Surrogate-model predictions

γ-Ni(100) on a hexagonal Hf$_{5}$Si$_{3}$(10$\bar{1}$0) substrate | ML-predicted r2SCAN+rVV10 | work of separation W$_{sep}$ 4.86 J/m2
orthorhombic Pd$_{3}$B(110) on a B3 AlSb(110) substrate | ML-predicted r2SCAN+rVV10 (remark: this method failed a lab check: work of separation) | work of separation W$_{sep}$ 1.95 J/m2
fcc Cu(110) on a trigonal CaMg$_{2}$N$_{2}$(10$\bar{1}$1) substrate | ML-predicted r2SCAN+rVV10 (remark: this method failed a lab check: work of separation) | work of separation W$_{sep}$ 1.78 J/m2
tetragonal Zr$_{3}$Si(100) on a rhombohedral LiPb(10$\bar{1}$1) substrate | ML-predicted r2SCAN+rVV10 | work of separation W$_{sep}$ 2.22 J/m2
bct In(101) on a monoclinic Ca$_{3}$V$_{2}$O$_{8}$(11$\bar{2}$) substrate | ML-predicted r2SCAN+rVV10 (remark: this method failed a lab check: work of separation) | work of separation W$_{sep}$ 0.51 J/m2
Im-3m W(111) on R-3m RbErS2(0001) | ML-predicted r2SCAN+rVV10 (remark: this method failed a lab check: work of separation) | work of separation W$_{sep}$ 0.4 J/m2
CsCl-type HoRh(100) on a face-centered cubic Al(100) substrate | ML-predicted r2SCAN+rVV10 | work of separation W$_{sep}$ 4.1 J/m2
tetragonal Co$_{2}$B(110) on a monoclinic Ta$_{2}$O$_{5}$(110) substrate | ML-predicted r2SCAN+rVV10 (remark: this method failed a lab check: work of separation) | work of separation W$_{sep}$ 1.67 J/m2
cubic Cu$_{3}$Au(111) on a cubic ScNiBi(100) substrate | ML-predicted r2SCAN+rVV10 (remark: this method failed a lab check: work of separation) | work of separation W$_{sep}$ 2.11 J/m2
monoclinic V$_{2}$O$_{5}$(001) on an orthorhombic KCuO$_{2}$(110) substrate | ML-predicted r2SCAN+rVV10 | work of separation W$_{sep}$ 0.49 J/m2
Be(0001) on TaC(001) | ML-predicted r2SCAN+rVV10 (remark: this method has passed no lab check, and failed one on pairs that react) | work of separation W$_{sep}$ 2.07 J/m2
monoclinic Ni$_{3}$Sn$_{4}$(001) on a cubic K$_{2}$PdCl$_{6}$(111) substrate | ML-predicted r2SCAN+rVV10 (remark: this method failed a lab check: work of separation) | work of separation W$_{sep}$ 0.92 J/m2
Im-3m Mo(100) on I4/mmm KrF2(112) | ML-predicted r2SCAN+rVV10 (remark: this method failed a lab check: work of separation) | work of separation W$_{sep}$ 5.62 J/m2
L12 ThRh$_{3}$(100) on a defect chalcopyrite ZnIn$_{2}$Te$_{4}$(100) substrate | ML-predicted r2SCAN+rVV10 (remark: this method failed a lab check: work of separation) | work of separation W$_{sep}$ 2.61 J/m2
B2 YbIn(100) on an orthorhombic MoO$_{3}$(100) substrate | ML-predicted r2SCAN+rVV10 (remark: this method failed a lab check: work of separation) | work of separation W$_{sep}$ 3.96 J/m2
Pt$_{3}$Sn(111) on YB$_{2}$(10$\bar{1}$1) | ML-predicted r2SCAN+rVV10 (remark: this method has passed no lab check, and failed one on pairs that react) | work of separation W$_{sep}$ 3.24 J/m2